# Estimates from a network trained on simulations for possibly hypothetical materials (not simulated directly)

* Cd2Li4O10Si3 (C2/c): ML-DFT-r2SCAN band gap pressure coefficient 37 meV/GPa
* Bi3O8Ta (Pc): ML-r2SCANh total magnetic moment per atom 0.000 μ_B/atom
* Ni2PZn(110) (I4/mmm): ML-DFT-r2SCAN isotropic surface stress f (tensile positive) 2.73 N/m
* ScRh3Si2 (P6/mmm): ML-DFT-r2SCAN Im ε_inter at ħω = 1.25 eV 24.3
* GePd2In (P63/mmc): ML-DFT-r2SCAN Im ε_inter at ħω = 0.5 eV 32.9
* BaTiGe3O9 (P-6c2): ML-r2SCAN shifted to the HSE06 gap predicted optical absorption onset relative to E_g 0.163 eV
* Zn(XeF2)(BF4)2 (P21/c): ML-r2SCAN+rVV10 ΔH_f (incl. SOC) -2.50 eV per atom
* AlCrO6Y2 (P2_1/c): ML-DFT-HSE06 refr. index 2.02
* CoMg14O16Sn (P4/mmm): ML-r2SCAN+U highest lattice vibrational frequency 683 1/cm
* Al6Se3Si2Te (C2/m): ML-r2SCAN+rVV10 cohesive energy 3.99 eV per atom
* P4/nmm SrHCl(001) on P-4m2 AlInAs2(100) [zincblende (110)]: ML-r2SCAN+rVV10 interface dipole barrier -0.35 eV
* Fm-3m VN(100) on P63/mmc PdTe(10-10): ML-r2SCAN+rVV10 work function of VN minus that of PdTe -1.23 eV